ML-HSE06 + SOC predicts that the GaAs/ZnTe interface on In0.375Ga0.625Sb(001) (remark: this method failed a lab check) has a hole barrier from GaAs into ZnTe of 0.46 eV.
ML-HSE06 + SOC gives the In0.6875Ga0.3125As0.1875P0.8125/AlGaSb (56.25% Al) interface on AlSb(001) (remark: this method failed a lab check) a hole barrier from In0.6875Ga0.3125As0.1875P0.8125 into Al0.5625Ga0.4375Sb of -0.33 eV.
ML-HSE06 + SOC gives In0.125Ga0.875Sb/In0.375Al0.4375Ga0.1875Sb on InP0.75Sb0.25(001) (remark: this method failed a lab check) a hole barrier from In0.125Ga0.875Sb into In0.375Al0.4375Ga0.1875Sb of 0.11 eV.
ML-HSE06 + SOC gives the InAlP (56.25% In)/InAlAs (50% In) interface on GaAs(001) (remark: this method failed a lab check) a hole barrier from In0.5625Al0.4375P into In0.5Al0.5As of -0.59 eV.
ML-HSE06 + SOC predicts that Si0.65625Ge0.34375/Si0.75Ge0.25 on Si(001) (remark: this method failed a lab check) has a hole barrier from Si0.65625Ge0.34375 into Si0.75Ge0.25 of 0.10 eV.
ML-HSE06 + SOC gives the ZnCdSe (18.75% Zn)/ZnCdSe (12.5% Zn) interface on InP(001) (remark: this method failed a lab check) a hole barrier from Zn0.1875Cd0.8125Se into Zn0.125Cd0.875Se of -0.01 eV.
ML-HSE06 + SOC predicts that the Al0.1875Ga0.8125P0.5625Sb0.4375/In0.125Al0.375Ga0.5As0.625Sb0.375 interface on InAs(001) (remark: this method failed a lab check) has a hole barrier from Al0.1875Ga0.8125P0.5625Sb0.4375 into In0.125Al0.375Ga0.5As0.625Sb0.375 of 0.09 eV.
ML-HSE06 + SOC gives the AlGaAs (12.5% Al)/Ge interface on GaAs(001) (remark: this method failed a lab check) a hole barrier from Al0.125Ga0.875As into Ge of -0.65 eV.
ML-HSE06 + SOC predicts that Al0.375Ga0.625N/In0.375Al0.625N on AlN(0001) (remark: this method failed a lab check) has a hole barrier from Al0.375Ga0.625N into In0.375Al0.625N of -0.45 eV.
ML-HSE06 + SOC gives In0.6875Ga0.3125As/AlAs0.8125Sb0.1875 on GaAs(001) (remark: this method failed a lab check) a hole barrier from In0.6875Ga0.3125As into AlAs0.8125Sb0.1875 of 0.40 eV.
ML-HSE06 + SOC predicts that the SiGe (21.875% Ge)/Si0.78125Ge0.1875Sn0.03125 interface on Si0.5Ge0.5(001) (remark: this method failed a lab check) has a hole barrier from Si0.78125Ge0.21875 into Si0.78125Ge0.1875Sn0.03125 of -0.01 eV.
ML-HSE06 + SOC gives GaAs/Hg0.25Cd0.75S0.4375Se0.5625 on In0.4375Al0.5625As(001) (remark: this method failed a lab check) a hole barrier from GaAs into Hg0.25Cd0.75S0.4375Se0.5625 of 0.82 eV.
ML-HSE06 + SOC gives the GaAsSb (93.75% Sb)/InAlP (87.5% In) interface on InP(001) (remark: this method failed a lab check) a hole barrier from GaAs0.0625Sb0.9375 into In0.875Al0.125P of 1.26 eV.
ML-HSE06 + SOC predicts that the InGaSb (25% In)/HgMgTe (12.5% Hg) interface on GaSb(001) (remark: this method failed a lab check) has a hole barrier from In0.25Ga0.75Sb into Hg0.125Mg0.875Te of 1.20 eV.
ML-HSE06 + SOC gives In0.25Ga0.75As0.375Sb0.625/AlSb on InP(110) (remark: this method failed a lab check) a hole barrier from In0.25Ga0.75As0.375Sb0.625 into AlSb of 0.19 eV.
ML-HSE06 + SOC predicts that the GaAsSb (68.75% Sb)/GaP interface on In0.232Ga0.768As(001) (remark: this method failed a lab check) has a hole barrier from GaAs0.3125Sb0.6875 into GaP of 0.89 eV.
ML-HSE06 + SOC predicts that the InAlAs (43.75% In)/Al0.3125Ga0.6875As0.8125Sb0.1875 interface on GaP(110) (remark: this method failed a lab check) has a hole barrier from In0.4375Al0.5625As into Al0.3125Ga0.6875As0.8125Sb0.1875 of -0.29 eV.
ML-HSE06 + SOC gives the AlGaP (12.5% Al)/AlAsP (31.25% P) interface on GaAs(001) (remark: this method failed a lab check) a hole barrier from Al0.125Ga0.875P into AlAs0.6875P0.3125 of 0.32 eV.
ML-HSE06 + SOC gives GaSb/Al0.25Ga0.75As0.0625Sb0.9375 on InP(001) (remark: this method failed a lab check) a hole barrier from GaSb into Al0.25Ga0.75As0.0625Sb0.9375 of 0.16 eV.
ML-HSE06 + SOC predicts that In0.5625Ga0.4375As/In0.25Al0.75As on GaAs(001) (remark: this method failed a lab check) has a hole barrier from In0.5625Ga0.4375As into In0.25Al0.75As of 0.51 eV.
ML-HSE06 + SOC gives the AlP/InGaP (25% In) interface on GaAs(001) (remark: this method failed a lab check) a hole barrier from AlP into In0.25Ga0.75P of -0.51 eV.
ML-HSE06 + SOC gives the Al0.625Ga0.375As0.5P0.375Sb0.125/SiGe (25% Ge) interface on GaAs(110) (remark: this method failed a lab check) a hole barrier from Al0.625Ga0.375As0.5P0.375Sb0.125 into Si0.75Ge0.25 of -0.36 eV.
ML-HSE06 + SOC predicts that the GeSn (6.25% Sn)/InGaAs (37.5% In) interface on InP(001) (remark: this method failed a lab check) has a hole barrier from Ge0.9375Sn0.0625 into In0.375Ga0.625As of 0.61 eV.
ML-HSE06 + SOC gives the AlAsSb (62.5% Sb)/In0.8125Al0.0625Ga0.125As interface on InP(110) (remark: this method failed a lab check) a hole barrier from AlAs0.375Sb0.625 into In0.8125Al0.0625Ga0.125As of 0.06 eV.
ML-HSE06 + SOC gives the GaAsSb (31.25% Sb)/InAlAs (12.5% In) interface on GaAs(001) (remark: this method failed a lab check) a hole barrier from GaAs0.6875Sb0.3125 into In0.125Al0.875As of 0.93 eV.
ML-HSE06 + SOC gives the HgZnTe (62.5% Hg)/CdTe interface on CdTe(110) (remark: this method failed a lab check) a hole barrier from Hg0.625Zn0.375Te into CdTe of 0.36 eV.
ML-HSE06 + SOC gives In0.25Ga0.75As/AlAs0.8125P0.1875 on Si(110) (remark: this method failed a lab check) a hole barrier from In0.25Ga0.75As into AlAs0.8125P0.1875 of 0.84 eV.
ML-HSE06 + SOC predicts that the In0.375Al0.1875Ga0.4375As/InAlAs (75% In) interface on In0.375Ga0.625As(001) (remark: this method failed a lab check) has a hole barrier from In0.375Al0.1875Ga0.4375As into In0.75Al0.25As of -0.08 eV.
ML-HSE06 + SOC predicts that Al0.75Ga0.25As0.5625Sb0.4375/In0.5625Al0.4375As on InAs(001) (remark: this method failed a lab check) has a hole barrier from Al0.75Ga0.25As0.5625Sb0.4375 into In0.5625Al0.4375As of 0.24 eV.
ML-HSE06 + SOC gives the AlGaAs (25% Al)/AlGaAs (50% Al) interface on Ge(110) (remark: this method failed a lab check) a hole barrier from Al0.25Ga0.75As into Al0.5Ga0.5As of 0.15 eV.
ML-HSE06 + SOC gives the AlAsSb (68.75% Sb)/InGaAs (50% In) interface on InP(001) (remark: this method failed a lab check) a hole barrier from AlAs0.3125Sb0.6875 into In0.5Ga0.5As of 0.18 eV.
ML-HSE06 + SOC predicts that the InGaAs (68.75% In)/MgSSe (56.25% Se) interface on In0.4375Al0.5625P(001) (remark: this method failed a lab check) has a hole barrier from In0.6875Ga0.3125As into MgS0.4375Se0.5625 of 2.14 eV.